ML-DFT-r2SCAN gives Ag5Ni3Pt7 (space group I4mm) a total DOS at the Fermi energy of 0.6 per eV per atom.